Calculated results with some random noise added

HfO2 in Pca21, Sc_Hf-Sr_Hf complex by approximate HSE06 -> transition level above valence band (-1/-3) 1.25 eV
HfZrO4 in Pc, C on O's site next to W on Hf's site, an ordered alloy by approximate HSE06 -> -1/-2 level relative to the VBM 5.09 eV
4H-SiC, Si_C-V_C pair by approximate HSE06 (remark: Si_C–v_C can rearrange into a lower defect) -> neutral-state association energy 1.7 eV
bixbyite In2O3, O at an interstitial site paired with Hf at a site normally held by In at nearest-neighbour distance by approximate HSE06 -> ε(+2/+1) measured down from the conduction band edge 2.26 eV
TiO2 in P42/mnm, interstitially diffusing Br in charge state -1, rutile by approximate HSE06 (remark: In r2SCAN another form that isn't compact lies up to 0.2 eV below the one that the barrier counts from; The lowest form's or the saddle's largest moves, in the smaller cell and then in HSE06, add up to over 0.8 Å, so HSE06's value is less sure) -> migration enthalpy (in all three dimensions) 1.18 eV
zinc-blende GaAs in F-43m, Ga vacancy by approximate HSE06 (remark: v_Ga can rearrange into a lower defect) -> transition level above valence band (0/-1) 0.67 eV
La2O3, Al_i, q = +3, hexagonal by approximate r2SCAN (remark: The lowest form distorts the whole of the smaller supercell, so paths through it had only the larger one's lighter search; The lowest form's or the saddle's largest moves, in the smaller cell and then in HSE06, add up to over 0.8 Å, so HSE06's value is less sure) -> activation energy for migration (within the (0 0 1) plane) 1.57 eV
zinc-blende InP, Si on the In site next to interstitial H by approximate HSE06 -> binding energy (Fermi level at the conduction band's bottom) 0.85 eV
wurtzite GaN in P63mc, oxygen on the nitrogen site paired with a gallium vacancy by approximate HSE06 -> neutral binding energy 2.94 eV
α-quartz SiO2 in P3221, B on Si's site next to Hf on Si's site by approximate HSE06 -> fixed-charge binding energy for B_Si(-1) + Hf_Si(0) → B_Si–Hf_Si(-1) 0.21 eV
w-AlN, boron replacing an aluminum atom next to lithium substituting for aluminum by approximate HSE06 -> charge-neutral pair binding energy 0.41 eV
α-Al2O3, Zn at a site normally held by Al and a single Zn atom replacing Al on neighbouring sites by approximate HSE06 -> energy released by the reaction Zn_Al(0) + Zn_Al(+1) → Zn_Al–Zn_Al(+1) 0.36 eV
cubic BN, C occupying one N site directly beside substitutional Be on the B site by approximate HSE06 -> binding energy of the complex formed via Be_B(-1) + C_N(+1) → Be_B–C_N(0) 1.87 eV
GeO2, interstitially diffusing Zr in the +4 charge state, rutile by approximate r2SCAN (remark: In r2SCAN a form with the displaced host atom further from the guest, or the host further rearranged, lies up to 0.6 eV below the lowest compact form) -> migration barrier (in all three dimensions) 2.43 eV
zincblende zinc sulphide, vanadium hopping between interstitial positions, +2 charge state, unpaired electrons: 3 by approximate DFT-r2SCAN (remark: By the program's test, r2SCAN's top is a crossing of two electronic states, and not a smooth saddle) -> migration barrier (in all three dimensions) 1.01 eV
wurtzite ZnO, S_O-Li_i pair by approximate HSE06 -> binding energy, neutral complex from neutral partners -0.09 eV
bixbyite Sc2O3, N at an O site paired with a missing O atom by approximate HSE06 -> binding energy with the Fermi level at mid-gap 1.04 eV
monoclinic ZrO2 in P21/c, C on O's site next to Sr on Zr's site by approximate HSE06 (remark: C_O–Sr_Zr(+4) is lower with its parts further apart; the host may rearrange around C_O–Sr_Zr(+4); C_O–Sr_Zr(+4) may not be converged) -> +4/+2 level relative to the VBM 2.21 eV
hafnon, HfSiO4, P_Si substitutional defect directly beside a single Si atom replacing Hf by approximate HSE06 (remark: P_Si–Si_Hf(-4) may not be converged; the host may rearrange around P_Si–Si_Hf(-4)) -> -1/-4 thermodynamic level (from VBM) 6.04 eV
monoclinic Ga2O3, substitutional Li on the Ga sublattice beside Fe in place of one Ga atom by approximate HSE06 -> energy of the 0/-1 transition above the valence band top 0.81 eV
WS2 in P63/mmc, -1 state of interstitially diffusing Br, bulk 2H by approximate HSE06 (remark: r2SCAN's barrier changed by -0.40 eV from the smaller supercell to the larger, so it may not be converged in the cell's size) -> migration barrier (within the (0 0 1) plane) 1.41 eV
ZrSiO4, Fe_int [0], zircon-type, unpaired electrons: 2 by approximate r2SCAN -> hopping barrier for long-range diffusion (along [0 0 1]) 0.51 eV
ZnTe in F-43m, Pd in interstitial configuration [0], zinc-blende by approximate r2SCAN -> kinetic barrier to long-range diffusion (in all three dimensions) 0.17 eV